Learned estimates of DFT results for known or invented materials:

With ML-r2SCAN+rVV10, we obtain for C12H2Br8N2 (#14) an estimated band gap of 2.63 eV.
Calculations on Se_Sn in O4SnZr (#65) with an ML model of the study of a defect (r2SCAN, against HSE06's band edges) (remark: further charges may be stable) yield a defect's formation energy in mid-gap, under the growth that favours it of 1.00 eV.
With ML-r2SCAN, we obtain for Hg3Ni2Sn4Ta7 (20-1) (#8) a work function of 4.44 eV.
With ML-r2SCAN+rVV10, we obtain for Cd4Se3O (Pmm2) a mean lattice thermal conductivity with one isotope of each element at 300 K by the Boltzmann equation in r2SCAN of 2.76 W/(m K).
With ML-r2SCAN, we obtain for the (20-1) surface of Ba3P2S8 (P21/c) an ionization energy of 5.09 eV.
Calculations on aluminum diffusion via vacancies in AlO4Ta (#13) (ion charge: 3, path: the easiest) with ML-r2SCAN on a learned potential's paths yield a migration barrier of 2.31 eV.
With ML-r2SCAN+U, we obtain for B2CoMoO6 (10-14) (#148) (from the bulk band edges) an ionization energy of 6.48 eV.
With ML-r2SCAN, we obtain for the Ba–Ca antisite pair in Ba2Ca13 (#12) (charge: 0) an energy to exchange two nearby atoms of -0.15 eV.
Calculations on SSb2Sr4 (#122) with ML-r2SCAN and r2SCAN+rVV10 yield an electronic permittivity of 7.58.
With ML-r2SCAN+rVV10, we obtain for Cl4I4NpSb (#12) an energy of formation of -1.17 eV/atom.
Calculations on CCoIrSr2 (#123) with ML-r2SCAN yield a bulk modulus of 80 GPa.
Calculations on Hf–Al–O–N glass (31.3 at.% Hf, 3.1 at.% Al, 62.3 at.% O and 3.3 at.% N) with ML-r2SCAN+rVV10 (remark: a learned potential made the glass) yield a density of 9.19 g/cm³.
Calculations on PdScZr2 (#139) with ML-r2SCAN yield a shear modulus of 40.9 GPa.
With ML-r2SCAN, we obtain for Cr2MoPd (10-2) (#4) a surface energy of 2.18 J/m2.
Calculations on Cu_i in Hf2La2O7 (#227) with an ML model of the study of a defect (r2SCAN, against HSE06's band edges) (remark: further charges may be stable) yield a defect's formation energy in mid-gap, under the growth that favours it of 2.54 eV.
Calculations on SnS monolayer/In(001) with ML-r2SCAN+rVV10 yield a unrelaxed work of separation of 0.47 J/m².